{"compound": "monoclinic LiAg₇Ge₄O₁₂", "space_group": "P2/m, monoclinic", "method": "ML-evGW0", "predicted VBM–CBM gap [eV]": 1.82}
{"compound": "Ca3BiSb", "space_group": "Pmmn", "method": "ML-HSE06", "predicted VBM–CBM gap [eV]": 1.03}
{"compound": "tetragonal RaBa₃Br₈", "space_group": "I4/mmm, tetragonal", "method": "ML-HSE06", "predicted VBM–CBM gap [eV]": 5.48}
{"compound": "hexagonal AlSb₃O₆", "space_group": "P6₃/mcm, hexagonal", "method": "ML-HSE06", "predicted VBM–CBM gap [eV]": 3.45}
{"compound": "MgZnB14Ru2C14", "space_group": "Imma", "method": "ML-HSE06", "predicted VBM–CBM gap [eV]": 0.32}
{"compound": "tetragonal Pd₃₃Se₄", "space_group": "P4/mmm, tetragonal", "method": "ML-HSE06", "predicted VBM–CBM gap [eV]": 0.00}
{"compound": "orthorhombic Na₂ThMoO₆", "space_group": "Cmc2₁, orthorhombic", "method": "ML-HSE06+D3", "predicted VBM–CBM gap [eV]": 4.57}
{"compound": "Ba21In7C2Se28Cl13", "space_group": "Cmcm", "method": "ML-HSE06", "predicted VBM–CBM gap [eV]": 2.33}
{"compound": "orthorhombic TiGeTe₄", "space_group": "Ccc2, orthorhombic", "method": "ML-GW (G0W0 from r²SCAN)", "predicted VBM–CBM gap [eV]": 0.79}
{"compound": "rhombohedral NbGa₃₁Sb₈As₂₄", "space_group": "R3m, rhombohedral", "method": "ML-HSE06", "predicted VBM–CBM gap [eV]": 0.67}
{"compound": "rhombohedral Fr₄ZnCdAsP", "space_group": "R3m, rhombohedral", "method": "ML-HSE06", "predicted VBM–CBM gap [eV]": 1.06}
{"compound": "orthorhombic Ba₂SnP₃", "space_group": "Cmce, orthorhombic", "method": "ML-HSE06", "predicted VBM–CBM gap [eV]": 0.00}